According to ML-r2SCAN, Mn5NbV6Sn5Pd in Cmmm, no. 65 has a ΔE_f of -0.18 eV/atom.